## BaFeNbO5 in Pbam
ML-HSE06, on the structure from r2SCAN results
ion-clamped dielectric constant: 4.6

## amorphous Te15As5Se80
ML-r2SCAN+D3 results
remark: a learned potential made the glass
ΔE<sub>f</sub>: 0.1 eV/atom

## BaMg<sub>2</sub>Sb<sub>2</sub>(10-11) with a ZrMo<sub>2</sub>(111) overlayer
ML-r2SCAN+rVV10 with HSE06 band edges results
remark: this method failed a lab check
n-type Schottky barrier: 0.3 eV

## Zn<sub>3</sub>GeO in Pm-3m, #221
ML-r2SCAN results
formation energy: -0.4 eV/atom

## β-Al<sub>0.5</sub>In<sub>0.25</sub>Ga<sub>1.25</sub>O<sub>3</sub>/β-Al<sub>0.5</sub>Ga<sub>1.5</sub>O<sub>3</sub> heterojunction (substrate: β-Al<sub>1.25</sub>In<sub>0.5</sub>Ga<sub>0.25</sub>O<sub>3</sub>(010))
an ML model of a dielectric-dependent hybrid + spin-orbit coupling results
remark: this method failed a lab check
band offset CBM(β-Al<sub>0.5</sub>Ga<sub>1.5</sub>O<sub>3</sub>) − CBM(β-Al<sub>0.5</sub>In<sub>0.25</sub>Ga<sub>1.25</sub>O<sub>3</sub>): 0.2 eV

## GdTlTe<sub>2</sub> in R-3m, #166
ML-HSE06 results
ion-clamped dielectric constant: 9

## LaPO<sub>4</sub> in Pnma, #62, calculated at 300 K
ML-r2SCAN results
isotopically pure κ<sub>ph</sub>: 2.5 W/m-K

## Ag<sub>3</sub>SF(100) surface in C2/m, #12
ML-r2SCAN+U results
surface energy: 0.3 J/m²

## Bi<sub>7</sub>Cs<sub>3</sub>S<sub>9</sub>Te<sub>3</sub> in P6<sub>3</sub>cm, #185
ML-r2SCAN results
shear modulus: 13 GPa

## Ga<sub>2</sub>Al<sub>2</sub>SrRaO<sub>8</sub> in Cmc2<sub>1</sub>, #36, Al–Ga exchange defect, charge: 0
ML-r2SCAN results
formation energy of a close antisite pair: 0.2 eV

## LiAsTe<sub>2</sub> in C2/m, #12
ML-r2SCAN+rVV10 results
electron effective mass: 0.19 m_0

## TaOCl3 in P42/mnm
ML-r2SCAN+rVV10 results
shear modulus: 18 GPa